Crystal	Symmetry	Theory	Static relative permittivity
tetragonal AgCuAl$_2$Te$_4$	I$\bar{4}$, No. 82	ML-r2SCAN and r2SCAN+rVV10	9.7
Cs2MgGeTe4	C2	ML-r2SCAN and r2SCAN+rVV10	8.0
Sr2La2Sm2MgTi6O21	Pbcm	ML-r2SCAN	91
C4H6N2O4S	P-1	ML-r2SCAN0	4.09
FeCo$_3$F$_{12}$	P-1	ML-r2SCAN+U and HSE06	8.1
La$_2$CaTe$_4$	P2/m	ML-r2SCAN+rVV10	14.8
Be$_{12}$SiGeO$_{16}$	P1	ML-r2SCAN	6.8
CuHPO$_4$ (copper hydrogen phosphate)	R-3	ML-r2SCANh	5.09
CoTeO$_3$·2H$_2$O	P2$_1$/c	ML-r2SCAN+U and HSE06	7.9
B$_6$O$_3$N$_4$	Fdd2	ML-r2SCAN	4.53
V$_3$TiO$_9$	Cc	ML-r2SCAN+U and HSE06	21.6
Al$_2$NiO$_5$	Pnnm	ML-r2SCAN+U and HSE06	8.9
KAsF$_6$ (potassium hexafluoroarsenate)	R-3	ML-r2SCAN	4.80
ZnCdTeS	P3m1	ML-r2SCAN	10.1
LiNH2	Fddd	ML-r2SCAN	5.46
VFe6CoAs2O15	Imma	ML-r2SCAN+U and HSE06	14.0
Pt$_2$Mg$_3$O$_7$	Cc	ML-r2SCAN+U and HSE06	10.3
Ca$_6$Ge$_2$PF	Fm-3m	ML-r2SCAN	33.7
BiAl3(CoO3)4	R32, #155	ML-r2SCAN	15.5
BiSrSbO$_6$	P-31c	ML-r2SCAN	9.9
GaGd$_3$O$_6$	R-3	ML-PBEsol	15.3
AgYSrTe$_2$S	Cmcm	ML-r2SCAN and r2SCAN+rVV10	16.2
MgBiO$_4$	I4$_1$md	ML-r2SCANh	12.5
MoSO6	P-421m	ML-r2SCAN	12.0